Estimates, from a fitted model

Each compound, then its ML-estimated volume per atom [Å³]
AgH$_4$S$_3$Br$_3$ 19.5
Sc$_2$AsRh 18.1
Cs$_6$Li$_5$Au$_3$Br$_2$Cl$_{18}$ 29
GdZrCo 21
Gd$_{0.75}$Dy$_{0.25}$NbO$_4$ (gadolinium dysprosium niobium oxide) 12.7
Ca$_2$B$_5$H$_2$BrO$_{10}$ 10.5
Zn$_2$GaO$_4$ (zinc gallium oxide) 11.3
Ag$_3$B$_6$FO$_{10}$ 11.0
Pr-Tl-Ag compound PrTlAg 25
AgH$_4$CON$_2$Cl 11.7
Ca3Mg2H24O12F12 8.9
PH6C5SeCl4 15.6
V-Hf-Ta compound VHfTa 18.3
GdH8CuC4Cl4 13.9
BeK2O2 15.9
La$_2$Si$_6$Pt 19.2
H13Co2Mo2As12NO6 14.2
Tl$_2$SiSe$_3$ 29
K6Y4Sn3Se2O10 19.9
SbH5C6S2N2 13.4
MnPPt 14.7
InGe$_{0.9}$S$_{0.1}$Te$_3$ (#148) 32
NaSn6Sb6 29
CsSiAgCr$_2$O$_9$ 16.0
AgAs0.6Bi0.4S2 (Fm-3m) 22
Sr$_4$Fe$_2$N$_4$O (#64) 17.0
Ca7Hf3InPO17 13.3
CdIn2SiN4 13.5
Bi$_{0.8}$As$_{0.2}$S 26
CaGdCuO3Cl 14.4
Cl$_3$SV 24
Eu4In3Au10 (Cmce) 22